Task: estimate the ML-r2SCAN+rVV10 result for R3m InGaZnO4(11-20) on Fm-3m PbTe(100) (remark: this method failed a lab check).
Answer: work of separation 0.71 J/m²

Q: What does ML-r2SCAN+rVV10 give for Im-3m Ta(111) on Fm-3m AgCl(100) (remark: this method failed a lab check)?
A: The work of separation is 2.46 J/m².